| crystal | symmetry | theory | result |
|---|---|---|---|
| Fe3 O10 Si2 Sn3 | Cc, monoclinic | ML-DFT-r2SCAN | mean electron effective mass 0.99 electron masses |
| Fd-3m Ca2Ta2O7(110) on F-43m CuI(110), fit 2 | - | ML-r²SCAN+rVV10 with HSE06 band edges | valence offset (film less substrate) -1.46 eV |